Estimates for ideal, clean interfaces

Compound; Method; Remark; Work of separation W_sep [J/m²]
molybdenum monocarbide (10-10) (P-6m2) grown on lithium cobalt oxide (0001) (R-3m); ML-r2SCAN+rVV10; this method failed a lab check: work of separation; 1.08
Ta2Se(001) (P4/nmm) grown on Nb21S8(100) (I4/m); ML-r2SCAN+rVV10; -; 1.59
dicobalt silicide (001) (Pnma) grown on ThRh3(111) (Pm-3m); ML-r2SCAN+rVV10; -; 4.02
Fm-3m TiC(100) on Pc Ag2ZnSiS4(010); ML-r2SCAN+rVV10; this method failed a lab check: work of separation; 0.85
Hf5Te4(110) (I4/m) grown on MgAg(100) (Pm-3m); ML-r2SCAN+rVV10; -; 1.17
gallium(010) coating on nickel disilicide (111); ML-r2SCAN+rVV10; this method has passed no lab check, and failed one on pairs that react; 2.02
ruthenium(10-11) (P63/mmc) grown on Si3Ge(112) (P-4m2) [diamond structure (110)]; ML-r2SCAN+rVV10; this method failed a lab check: work of separation; 4.14
titanium nitride (001) coating on Nb-terminated niobium diboride (0001); ML-r2SCAN+rVV10; this method has passed no lab check, and failed one on pairs that react; 3